ML-r²SCAN+rVV10 with HSE06 band edges gives the monoclinic Nb2O5(100)/NaCl-type TbN(100) heterojunction (remark: 4f levels left out) a VBO (Nb2O5 relative to TbN) of -2.90 eV.
ML-DD-RSH-CAM predicts that the Br_O defect in Ga2GeO5 (#44) (remark: further charges may be stable) has a (+/0) defect level above the top of the valence band of 5.65 eV.
ML-r2SCAN meta-GGA predicts that RhFeTiSi (#119) has a G of 97 GPa.
ML-r2SCAN meta-GGA predicts that a neutral Mn vacancy in Hf2Mn3Ga2Mo2Pd3 (Pmn21) (Mn-rich) has a formation energy E_f of 1.29 eV.